| formula | symmetry | theory | isochoric specific heat at 298 K [J/(g K)] |
|---|---|---|---|
| tetragonal Al5Pd4Ti | P4/mmm | ML-r²SCAN | 0.376 |
| tetragonal zinc rhodium oxide | I41/amd | ML-r²SCAN | 0.386 |
| tetragonal CrCaOS2 | P-4 | ML-r²SCAN | 0.626 |
| CsAg(NO2)2 | P-42c | ML-r²SCAN | 0.451 |
| rhombohedral AgRbCs | R3m | ML-r²SCAN | 0.248 |
| K2CdHgH12Au6N12 | P1 | ML-r²SCAN | 0.310 |
| orthorhombic Co5Mn5Sr2Ba3O20 | Imma | ML-r²SCAN+U | 0.468 |
| triclinic Pt2Ti3Ca3Ba2O15 | P-1 | ML-r²SCAN | 0.423 |
| Mg5Ti3WN9 | R3m | ML-r²SCAN | 0.555 |
| monoclinic HgAg2SiSe3Te | Cm | ML-r²SCAN+rVV10 | 0.232 |
| rhombohedral Ho2Cs3Cl9 | R-3c | ML-r²SCAN+rVV10 | 0.317 |
| cubic Cr4GaMnTe8 | F-43m | ML-r²SCAN | 0.245 |